compound & symmetry & method & ΔE$_f$ [eV per atom] \\
\hline
NaMgZnInTe$_4$ & I$\bar{4}$2m & ML-r2SCAN+rVV10 & -0.72 \\
Hf$_3$Pa$_2$Ti$_3$Al$_{16}$ & Pmmm & ML-r2SCAN & -0.43 \\
Hf$_2$TaMnZn$_4$Ni & P4mm & ML-r2SCAN & -0.19 \\
RbZnInBr$_4$ & P2$_1$/m & ML-r2SCAN+rVV10 & -1.24 \\